Neural-network predictions for known or invented materials (not first-principles results)

A neutral Y vacancy in YCo6Al6 [Amm2] (Y-rich) was studied in ML-DFT-r2SCAN, where its E_f equals 3.1 eV.
melt-quenched amorphous SiMgHfON (31 at.% Si, 3.3 at.% Mg, 2.6 at.% Hf, 48.6 at.% O and 14.5 at.% N) was studied in ML-r²SCAN+rVV10 (remark: a learned potential made the glass), where its volumetric mass density equals 3.0 g cm⁻³.
Within ML-DFT-r2SCAN, a CoLu/Al2O3 stack (remark: a learned potential made the glass) is found to have an unrelaxed interfacial separation energy per unit area of 2.8 J m-2.
Within ML-r²SCAN+rVV10 with HSE06 band edges, Sb(0001) on BaO(001) (rock salt structure) is found to have an n-type Schottky barrier of 2.2 eV.